Machine-learning estimates, not calculations

BN (F-43m), interstitial Co atom immediately neighbouring the Be_B substitutional defect; ML-predicted HSE06; complex binding energy for total charge 0: 1.22 eV
cubic diamond (C), S on C's site next to interstitial F; ML-predicted HSE06 (remark: shallow levels aren't counted); 0/-1 level below the conduction band minimum: 0.74 eV
β-SiC, Be interstitial paired with one B atom in place of a host Si atom at nearest-neighbour distance; ML-predicted HSE06; equilibrium binding energy at mid-gap: 2.68 eV
ZnS (F-43m), Zr_i in charge state +4, zinc-blende; ML-estimated r2SCAN; migration enthalpy: 1.9 eV